A fitted model's guesses for known or invented materials:

ML-r²SCAN+rVV10 predicts that Fm-3m Pt(111) on P63/mcm Hf5Al3N(10-10) has a shortest distance across of 2.40 Å.
ML-DFT-r2SCAN gives tetragonal Os3ReTiZr2Hf (P4mm, no. 99) an interband ε2 (5 eV) of 16.2.
ML-r²SCAN+rVV10 gives monoclinic CuAg2CsS2 (C2/m, no. 12) (absolute temperature 300 K) a tunnelling percent of conductivity of 13.4.
ML-r²SCAN+rVV10 shifted to the HSE06 gap predicts that triclinic AsVSe2S2 (P-1, no. 2) has an onset of direct absorption at 1 per μm of 1.42 eV.
ML-r²SCAN+U shifted to the HSE06 gap gives orthorhombic Na6Sr2C4O16S (Fddd, no. 70) a refractive index at 589 nm of 1.57.
ML-r²SCAN + spin-orbit coupling gives K2In2OsO6 (C2/m) a valence spin splitting coefficient α of 0.0000 eV Å.
ML-DFT-r2SCAN predicts that HfIn8 (I4/mmm) has an interband ε2 (1 eV) of 83.
ML-DFT-r2SCAN gives tetragonal Rh4MgY2As3 (P-4m2, no. 115) an interband ε2 (2 eV) of 15.8.
ML-DD-r²SCANH with spin-orbit coupling predicts that orthorhombic AuAg2PS4 (Fmm2, no. 42) has an excess of the least direct gap over the band gap by DD-r2SCANH of 0.187 eV.
ML-r²SCAN+rVV10 gives CaMn2Zn4Te5S2 (Cc) (at 300 K) a median free path (heat carriers) of 53 nm.
ML-r²SCAN, against HSE06's band edges gives a tantalum-on-indium substitution (TaIn) in tetragonal ordered In1.5Al0.5S3 (I41/amd, no. 141) a defect's deepest level, from the nearer band edge of 0.72 eV.
ML-DFT-PBEsol gives Ta2Nb5 (R-3m) a states at Fermi level of 1.37 per eV per atom.
ML-DFT-r2SCAN predicts that hexagonal GaFe4Sb3 (P63/mmc, no. 194) has an elastic constant (C44) of 43.8 GPa.
ML-DFT-r2SCAN predicts that BeBaGe2As4 (I-4) has a birefringence of 0.197.
ML-DD-r²SCANH gives hexagonal Ti3SrRaO8 (P63mc, no. 186) an excess of the least direct gap over the band gap by DD-r2SCANH of 0.027 eV.
ML-DFT-r2SCAN predicts that cubic Co4BaF12 (Im-3m, no. 229) has a hydrostatic bulk modulus of 99 GPa.